Estimates, from a fitted model

For each compound: ML-estimated band gap [eV]; ML-estimated highest phonon frequency [wavenumbers]; ML-estimated volume per atom [Å³]; ML-estimated bulk modulus [GPa]; ML-estimated thermal conductivity [W/(m K)]
Cs₂LiBiCl₅.₆₄Br₀.₃₆ = 3.36 297 30.7 18.7 0.336
SrSiAg₄Bi₂Te₈ = 0.50 272 29.4 36.8 0.333
Co₄SnO₇ (space group Pc, #7) = 1.78 691 10.13 188 6.3
Pb₀.₉Hg₀.₁O = 2.20 519 19.42 30.3 1.24
Te₂Sb = 0.32 163 32.0 35.3 6.0
Sb₀.₃FeTa₀.₇Pt₂O₆ = 1.32 725 11.38 219 5.1
Pb₀.₉₅Eu₀.₀₅Se = 0.33 49.8 28.9 52 1.50
SrNb₂P₂O₁₁ = 3.46 1223 13.42 65 2.06